ML-r2SCAN+rVV10 predicts that C24H27Mo3O8SZn (P1) has a distance to the next conduction band of 0.2 eV.
ML-r2SCAN+U predicts that the (1 0 0) surface of Cr6NiBiPO21 (P-1) has a tensile surface stress averaged over directions of 0.2 N/m.